Machine-learning estimates, not calculations

Formula	Functional	Remark	Work of separation [J/m²]
I4/mmm TiAl3(101) on Cmcm TiSi2(010)	ML-estimated r2SCAN+rVV10	-	3.4
orthorhombic SrZrO3(001) covered by Cu3TaTe4(110)	ML-estimated r2SCAN+rVV10	-	0.8
Pt3Sn(111) coating on RuB2(210)	ML-estimated r2SCAN+rVV10	this method has passed no lab check, and failed one on pairs that react	3.2
Ni2Si(101) covered by TiSi2(111) (Fddd)	ML-estimated r2SCAN+rVV10	-	3.4
SrCu2O2(100) covered by AlN(11-20)	ML-estimated r2SCAN+rVV10	-	2.6
Rh(001) on WO3(−101) (monoclinic tungsten trioxide structure)	ML-estimated r2SCAN+rVV10	this method failed a lab check: a work of adhesion's change between two substrates	1
Pt3Si(11-1) covered by SrAg5(10-10)	ML-estimated r2SCAN+rVV10	-	2.5
HfN(100) covered by Ta2B(001)	ML-estimated r2SCAN+rVV10	-	2.9
Ba2NF(01-12) covered by Pd7Se4(010)	ML-estimated r2SCAN+rVV10	this method failed a lab check: work of separation	1.4
ZnGeP2(100) covered by BiOF(001)	ML-estimated r2SCAN+rVV10	-	0.6
C2/m TaSb2(20-1) on R-3m Bi3Se4(0001)	ML-estimated r2SCAN+rVV10	-	0.3
CaI2(0001) covered by TiB2(10-11)	ML-estimated r2SCAN+rVV10	this method failed a lab check: work of separation	0.3